- interface of InP with In0.1875Al0.8125As0.6875Sb0.3125 (substrate: InP(001)): ML-HSE06 + SOC (remark: this method failed a lab check) barrier height for electrons going from InP to In0.1875Al0.8125As0.6875Sb0.3125 0.66 eV
- interface of In0.1875Al0.8125As0.5625P0.4375 with GaAs1−xPx (x = 0.5) (substrate: GaAs(001)): ML-HSE06 + SOC (remark: this method failed a lab check) barrier height for electrons going from In0.1875Al0.8125As0.5625P0.4375 to GaAs0.5P0.5 0.20 eV
- interface of In0.75Ga0.25As0.4375P0.5625 with In0.1875Al0.8125As0.875Sb0.125 (substrate: InAs(001)): ML-HSE06 + SOC (remark: this method failed a lab check) barrier height for electrons going from In0.75Ga0.25As0.4375P0.5625 to In0.1875Al0.8125As0.875Sb0.125 0.71 eV
- interface of MgSe with In0.25Al0.75As0.5625Sb0.4375 (substrate: In0.125Al0.875Sb(001)): ML-HSE06 + SOC (remark: this method failed a lab check) barrier height for electrons going from MgSe to In0.25Al0.75As0.5625Sb0.4375 -0.07 eV
- interface of AlxGa1−xP (x = 0.8125) with GaP (substrate: Al0.1875Ga0.8125P(001)): ML-HSE06 + SOC (remark: this method failed a lab check) barrier height for electrons going from Al0.8125Ga0.1875P to GaP 0.48 eV
- interface of In0.25Ga0.75As0.75Sb0.25 with GaAs (substrate: InP(001)): ML-HSE06 + SOC (remark: this method failed a lab check) barrier height for electrons going from In0.25Ga0.75As0.75Sb0.25 to GaAs 0.07 eV
- interface of InxGa1−xAs (x = 0.1875) with ZnxCd1−xS (x = 0.5625) (substrate: GaP(001)): ML-HSE06 + SOC (remark: this method failed a lab check) barrier height for electrons going from In0.1875Ga0.8125As to Zn0.5625Cd0.4375S -0.11 eV
- interface of InxGa1−xAs (x = 0.5625) with InxGa1−xAs (x = 0.9375) (substrate: InP(110)): ML-HSE06 + SOC (remark: this method failed a lab check) barrier height for electrons going from In0.5625Ga0.4375As to In0.9375Ga0.0625As -0.08 eV
- interface of InxGa1−xAs (x = 0.9375) with Al0.4375Ga0.5625As0.1875Sb0.8125 (substrate: InP(110)): ML-HSE06 + SOC (remark: this method failed a lab check) barrier height for electrons going from In0.9375Ga0.0625As to Al0.4375Ga0.5625As0.1875Sb0.8125 0.94 eV
- GaAs0.5P0.5/AlAs0.5625P0.4375 on AlP(001): ML-HSE06 + SOC (remark: this method failed a lab check) barrier height for electrons going from GaAs0.5P0.5 to AlAs0.5625P0.4375 -0.57 eV
- interface of In0.1875Al0.125Ga0.6875As0.875Sb0.125 with InxAl1−xAs (x = 0.0625) (substrate: GaAs(001)): ML-HSE06 + SOC (remark: this method failed a lab check) barrier height for electrons going from In0.1875Al0.125Ga0.6875As0.875Sb0.125 to In0.0625Al0.9375As 0.18 eV
- interface of GaP with ZnxMg1−xS (x = 0.1875) (substrate: AlP(110)): ML-HSE06 + SOC (remark: this method failed a lab check) barrier height for electrons going from GaP to Zn0.1875Mg0.8125S 0.08 eV